Neural-network predictions:

formula & symmetry & case & functional & surface energy [J/m2] \\
\hline
LiNiPt2 & Fm-3m & (110) surface & ML-r2SCAN & 1.69 \\